CuTa3O8 (space group P21/c, No. 14), Tc_Ta; ML-HSE06 hybrid DFT (remark: further charges may be stable); transition level above valence band (+1/0): 0.2 eV